Output of a DFT surrogate for known or invented materials (not first-principles results):

compound  space group  system  method  remark  result
rhombohedral H6O12ScV3 (11-20)  #161  -  ML-r²SCAN+rVV10  -  ionization potential 7.75 eV
hexagonal BaBe4O7Sn  #186  vacancy on the Ba sublattice (VBa)  ML-r²SCAN with HSE06 band edges  further charges may be stable  transition level above valence band (+1/0) 0.70 eV